Estimates, from a fitted model

For each compound: ML-estimated bulk modulus [gigapascals]; ML-estimated Debye temperature θ_D [kelvin]; ML-estimated heat of formation [eV/at.]; ML-estimated total thermal conductivity [W/(cm K)]; ML-estimated volume per atom [Å³ per atom]
HoSbS | 78 259 -1.60 0.141 23
Mg3In2Ge3O12 | 150 524 -2.36 0.0498 11.2
lanthanum dysprosium arsenide La0.9Dy0.1As2 | 67 278 -1.17 0.0135 25
vanadium arsenide V0.97As2 | 140 499 -0.41 0.081 15.9
Ba5Nb2Te9(Te2) | 31 151 -1.27 0.0082 35
Ge0.17Pb0.83S | 34 178 -0.47 0.0061 26
Cs2Co2O3 | 36 200 -1.39 0.0171 22
BaHfF6 | 50 269 -4.14 0.0208 14.6
SrYbSi3Ge4N11 | 160 570 -0.90 0.082 12.3
Ti4V2O | 170 430 -0.87 0.056 14.2
Zn0.9Mn0.1Se | 64 256 -0.85 0.0462 23
intermetallic Mg6TiV | 55 398 0.01 0.226 20
potassium yttrium oxide KYO2 | 80 463 -3.09 0.066 15.9
CuN2O10Ti2 | 50 386 -1.48 0.0216 12.3
TaSbCr2O8 (P42/mnm) | 190 579 -2.37 0.073 10.7
intermetallic Lu2Ru | 90 211 -0.45 0.322 22
zinc bismuth oxide Zn7BiO12 | 150 410 -1.35 0.0448 11.4
LaMn0.96Al0.04O3 | 130 434 -2.99 0.064 12.1
Cr3NO9 (C2/m) | 52 366 -1.52 0.0304 13.0
intermetallic Ce0.9Ho0.1 | 22 135 -0.09 0.076 33
strontium manganese hydride SrMnH9 | 32 434 -0.16 0.0217 9.0
CaGd2Bi2Pb2O11 | 120 317 -2.14 0.0103 14.5
intermetallic Ni0.4Mn0.6 | 100 399 -0.16 0.279 12.8
intermetallic LaRhSc | 67 187 -0.67 0.0480 24
lithium manganese hydride Li2MnH9 | 24 537 -0.09 0.0320 8.0
intermetallic MgGa3 | 55 270 -0.12 0.459 18.6
La3.88Ce0.12Bi3 | 58 173 -1.06 0.0090 33
CaGd2MnO6 | 150 441 -3.22 0.0192 12.2
NbC0.9351S0.0289 | 290 760 -0.72 0.480 11.2
MnSbSe3 | 34 182 -0.48 0.0147 25
beryllium aluminum sulfide Be2Al2S5 | 80 498 -1.28 0.051 16.4
Ti2CuO5 | 150 544 -2.68 0.0376 10.7